Estimated by a model fitted to DFT

YGa$_{2}$(11$\bar{2}$0) (P6/mmm)/Zr$_{5}$Ge$_{3}$(0001) (P6$_{3}$/mcm) junction by surrogate r²SCAN+rVV10 -> work of interfacial separation 2.83 J/m²
Fe$_{3}$Si(110) (Fm$\bar{3}$m)/Pd$_{3}$Sn(110) (Pm$\bar{3}$m) junction by surrogate r²SCAN+rVV10 -> work of interfacial separation 3.62 J/m²
FeSi(100) (P2$_{1}$3)/ZnTe(110) (F$\bar{4}$3m) junction by surrogate r²SCAN+rVV10 -> work of interfacial separation 1.27 J/m²
Ir(111) coating on wolframite-type InTaO$_{4}$(010) by surrogate r²SCAN+rVV10 (remark: this method failed a lab check: a work of adhesion's change between two substrates) -> work of separation (WoS) 1.6 J/m²
I-4 Zr3Te(100) on P-6m2 NbN(10-10) by surrogate r²SCAN+rVV10 -> work of interfacial separation 2.8 J/m²
Cu(110) (Fm$\bar{3}$m)/VN(100) (Fm$\bar{3}$m) junction by surrogate r²SCAN+rVV10 -> work of interfacial separation 2.03 J/m²
ZrTe$_{2}$(0001) (P$\bar{3}$m1)/Ta$_{3}$N$_{5}$(001) (Cmcm) junction by surrogate r²SCAN+rVV10 (remark: this method failed a lab check: work of separation) -> work of interfacial separation 0.59 J/m²
Pm-3m HoRh(110) on Cmcm NiB(010) by surrogate r²SCAN+rVV10 -> work of interfacial separation 3.03 J/m²
V$_{6}$Si$_{5}$(011) (Ibam)/Ba$_{2}$ZnSb$_{2}$(011) (Ibam) junction by surrogate r²SCAN+rVV10 (remark: this method failed a lab check: work of separation) -> work of interfacial separation 1.65 J/m²
Pm-3m HoTl(100) on Imma SiB3(110) by surrogate r²SCAN+rVV10 (remark: this method failed a lab check: work of separation) -> work of interfacial separation 3.44 J/m²
ZnTe(110) (F$\bar{4}$3m)/CsO(010) (Immm) junction by surrogate r²SCAN+rVV10 -> work of interfacial separation 0.3 J/m²
P-4m2 CdZnTe2(112) [zincblende (110)] on P21/m V2O5(001) by surrogate r²SCAN+rVV10 -> work of interfacial separation 0.47 J/m²
HfC(100) (Fm$\bar{3}$m)/NbN(10$\bar{1}$0) (P$\bar{6}$m2) junction by surrogate r²SCAN+rVV10 -> work of interfacial separation 1.44 J/m²
TaS2(0001)/BaNiO3(10-10) junction by surrogate r²SCAN+rVV10 (remark: this method failed a lab check: work of separation) -> work of interfacial separation 0.48 J/m²
Pd$_{2}$B(101) (Pnnm)/Hf(10$\bar{1}$0) (P6$_{3}$/mmc) junction by surrogate r²SCAN+rVV10 -> work of interfacial separation 4.58 J/m²
Fm-3m Co2FeAl(111) on Fm-3m Co2FeGa(111) by surrogate r²SCAN+rVV10 -> work of interfacial separation 6.37 J/m²
Co(111) (Fm$\bar{3}$m)/Na(110) (Im$\bar{3}$m) junction by surrogate r²SCAN+rVV10 -> work of interfacial separation 1.5 J/m²
Fm-3m Cu(110) on Pm-3m ScAl3(110) by surrogate r²SCAN+rVV10 -> work of interfacial separation 3.04 J/m²
W(110) (Im$\bar{3}$m)/Mo$_{2}$C(111) (Pbcn) junction by surrogate r²SCAN+rVV10 -> work of interfacial separation 5.04 J/m²
Si$_{3}$Ge(112) (P$\bar{4}$m2) [diamond structure (110)]/LaTaO$_{4}$(001) (P2$_{1}$/c) junction by surrogate r²SCAN+rVV10 -> work of interfacial separation 1.25 J/m²
Ce(111) coating on rock salt-type TiN(001) by surrogate r²SCAN+rVV10 (remark: this method has passed no lab check, and failed one on pairs that react) -> work of separation (WoS) 2.2 J/m²
V$_{3}$Ge(100) (Pm$\bar{3}$n)/ThRh$_{3}$(100) (Pm$\bar{3}$m) junction by surrogate r²SCAN+rVV10 -> work of interfacial separation 5.48 J/m²
RbBr(100) (Fm$\bar{3}$m)/NaCl(100) (Fm$\bar{3}$m) junction by surrogate r²SCAN+rVV10 -> work of interfacial separation 0.2 J/m²
SrCaSn(100) (Pnma)/Ba$_{2}$HfS$_{4}$(001) (I4/mmm) junction by surrogate r²SCAN+rVV10 -> work of interfacial separation 0.98 J/m²
I4/mmm WSi2(101) on Fd-3m LiGa(110) by surrogate r²SCAN+rVV10 -> work of interfacial separation 1.97 J/m²
HoTl(111) (Pm$\bar{3}$m)/4H SiC(0001)A junction by surrogate r²SCAN+rVV10 (remark: this method failed a lab check: work of separation) -> work of interfacial separation 3.74 J/m²
MgAg(100) (Pm$\bar{3}$m)/PdSi(111) (Pnma) junction by surrogate r²SCAN+rVV10 -> work of interfacial separation 2.39 J/m²
Ta$_{2}$Te$_{3}$(20$\bar{1}$) (C2/m)/Zr$_{5}$Te$_{6}$(10$\bar{1}$1) (P$\bar{3}$m1) junction by surrogate r²SCAN+rVV10 -> work of interfacial separation 0.34 J/m²
Fm-3m ThN(111) on C2/c MgGeO3(110) by surrogate r²SCAN+rVV10 (remark: this method failed a lab check: work of separation) -> work of interfacial separation 2.41 J/m²
La(0001) (P6$_{3}$/mmc)/YRh$_{2}$(100) (Fd$\bar{3}$m) junction by surrogate r²SCAN+rVV10 -> work of interfacial separation 3.33 J/m²
NiGe(101) (Pnma)/KNO$_{3}$(11$\bar{2}$0) (R3m) junction by surrogate r²SCAN+rVV10 (remark: this method failed a lab check: work of separation) -> work of interfacial separation 0.68 J/m²
Ti$_{2}$Se(110) (Pnnm)/MoTe$_{2}$(001) (P2$_{1}$/m) junction by surrogate r²SCAN+rVV10 -> work of interfacial separation 1.93 J/m²